Surrogate-model predictions

Compound; Space group; Case; Functional; Remark; Result
InGaZnO4; P2/m; nearest-neighbor pair of a N_i interstitial and Mg on the Zn site, an ordered alloy; estimated HSE06; -; binding energy (Fermi level at the conduction band's bottom) 0.29 eV
tetragonal GeO2; -; As_Ge-Fe_Ge complex; ML-HSE06; shallow levels aren't counted; thermodynamic +2/+1 level above the valence band 0.36 eV
GaSb; F-43m; +1 state of mobile interstitial Au, zinc-blende; ML-r2SCAN; -; migration energy 0.37 eV
monoclinic HfO2; P21/c; Y in place of one Hf atom next to interstitial Co; surrogate HSE06; -; association energy for Y_Hf(-1) + Co_i(+2) → Y_Hf–Co_i(+1) 0.66 eV
monoclinic ZrO2; P21/c; nearest-neighbour configuration of Fe occupying one Zr site and W on the Zr sublattice; ML-estimated HSE06; shallow levels aren't counted; -2/-3 thermodynamic level (from VBM) 5.13 eV
ZB InP; -; complex of As substituting for P and an extra Ni atom between lattice sites at nearest-neighbour separation; estimated HSE06; -; binding energy (positive if they attract) (Fermi level at mid-gap) 0.13 eV
diamond; -; Ag on C's site next to P on C's site; estimated HSE06; shallow levels aren't counted; ε(-1/-2) referenced to the valence band edge 3.75 eV
ZnTe; F-43m; Cu at an interstitial site and Ti on the Zn sublattice side by side; ML-estimated HSE06; -; binding energy (positive if they attract) (Ti_Zn(0) + Cu_i(-1) → Ti_Zn–Cu_i(-1)) 0.32 eV
hexagonal La2O3; -; interstitial Cr beside substitutional Y on the La sublattice; ML-predicted HSE06; shallow levels aren't counted; thermodynamic charge transition level (+4/+3) from the valence band 1.42 eV
zinc-blende AlAs; -; Ge_i carrying total charge 0; ML-r2SCAN; -; kinetic barrier to long-range diffusion 0.85 eV
tetragonal SrTiO3; I4/mcm; Ga on the O site next to a Zn_Ti substitution; surrogate HSE06; shallow levels aren't counted; transition level for +5/+3 relative to the VBM 0.62 eV
anatase TiO2; -; substitutional K on the Ti sublattice paired with a N_O substitution; ML-predicted HSE06; -; neutral complex dissociation energy 3.45 eV
alpha-quartz SiO2; P3221; nearest-neighbour configuration of substitutional P on the Si site and a single N interstitial; ML-estimated HSE06; shallow levels aren't counted; ε(+3/+2) above the valence band maximum 0.12 eV
rock-salt MgO; -; complex of substitutional boron on the magnesium sublattice and a sodium atom at an interstitial site; surrogate HSE06; -; fixed-charge binding energy (q = +1) 0.71 eV
cubic GaAs; -; C on Ga's site next to interstitial Ni; estimated HSE06; shallow levels aren't counted; location of ε(+1/-1) above the valence band edge 1.09 eV
wurtzite GaN; -; complex of a chromium interstitial and a lithium interstitial; estimated HSE06; shallow levels aren't counted; E_C − ε(+2/+1) 1.03 eV